# Machine-learning estimates for possibly hypothetical materials

Within ML-r2SCAN+rVV10, the (100) surface of ZnS2 [I4122] (from the bulk band edges) is found to have an ionization potential (IP) of 5.54 eV.

Sr7Ir6S19 (11-1) [C2/m] (from the bulk band edges) was studied in ML-HSE06 hybrid DFT, where its ionization potential (IP) equals 4.95 eV.

Within ML-HSE06 hybrid DFT, In2Ge2O7 (001) [C2/m] (from the bulk band edges) is found to have an ionization potential (IP) of 9.37 eV.

The (10-1) surface of CuPt(PO4)2 [C2/m] (from the bulk band edges) was studied in ML-HSE06 hybrid DFT, where its ionization potential (IP) equals 8.69 eV.

Within ML-r2SCAN+rVV10, Sr2SnS4 (010) [Ama2] (from the bulk band edges) is found to have an ionization potential (IP) of 4.96 eV.

TlAgBi2Se4 (10-17) [R-3m] (from the bulk band edges) was studied in ML-r2SCAN+rVV10, where its ionization potential (IP) equals 4.67 eV.

Within ML-HSE06 hybrid DFT, Al2SnO5 (001) [P-1] (from the bulk band edges) is found to have an ionization potential (IP) of 8.14 eV.

V3Cr3MoW2O21 (010) [P-1] (from the bulk band edges) was studied in ML-HSE06 hybrid DFT, where its ionization potential (IP) equals 7.92 eV.

Within ML-HSE06 hybrid DFT, the (100) surface of C14H16CdTi2O6Mo [C2/c] (from the bulk band edges) is found to have an ionization potential (IP) of 5.80 eV.

Within ML-HSE06 hybrid DFT, the (102) surface of ZnIn2SiP4 [I-4] (from the bulk band edges) is found to have an ionization potential (IP) of 5.74 eV.

CsPbCl3 (100) [Pnma] (from the bulk band edges) was studied in ML-HSE06 hybrid DFT, where its ionization potential (IP) equals 6.42 eV.

Within ML-HSE06 hybrid DFT, Pr2SnSi2S8 (11-1) [Cc] (from the bulk band edges) (remark: 4f levels left out) is found to have an ionization potential (IP) of 6.18 eV.

The (10-14) surface of Ba2TeS [R-3m] (from the bulk band edges) was studied in ML-r2SCAN+rVV10, where its ionization potential (IP) equals 4.39 eV.

The (11-20) surface of Tl2CuF8 [R3m] (from the bulk band edges) was studied in ML-r2SCAN meta-GGA, where its ionization potential (IP) equals 8.38 eV.

KNbTlVAg2O7 (001) [P-1] (from the bulk band edges) was studied in ML-r2SCAN+rVV10, where its ionization potential (IP) equals 5.01 eV.

Within ML-r2SCAN+rVV10, Fr2MgI4 (100) [Pnma] (from the bulk band edges) is found to have an ionization potential (IP) of 5.88 eV.

Within ML-r2SCAN+rVV10, AlSbSe4 (010) [I222] (from the bulk band edges) is found to have an ionization potential (IP) of 6.09 eV.

Ba4Sn3O10 (100) [I4/mmm] (from the bulk band edges) was studied in ML-r2SCAN meta-GGA, where its ionization potential (IP) equals 4.89 eV.

BaHgGeS4 (110) [Ama2] (from the bulk band edges) was studied in ML-r2SCAN+rVV10, where its ionization potential (IP) equals 6.34 eV.

RbGaCr2O8 (100) [C2/m] (from the bulk band edges) was studied in ML-HSE06 hybrid DFT, where its ionization potential (IP) equals 9.46 eV.

Within ML-HSE06 hybrid DFT, Ca2PbO4 (011) [Pnma] (from the bulk band edges) is found to have an ionization potential (IP) of 6.09 eV.

SnCu3O5 (130) [Cmcm] (from the bulk band edges) was studied in ML-HSE06 hybrid DFT, where its ionization potential (IP) equals 6.27 eV.

AgZn3InS5 (011) [C2221] (from the bulk band edges) was studied in ML-r2SCAN meta-GGA, where its ionization potential (IP) equals 6.05 eV.

The (201) surface of Li2ZrAg2S2O2 [C2/m] (from the bulk band edges) was studied in ML-r2SCAN meta-GGA, where its ionization potential (IP) equals 4.98 eV.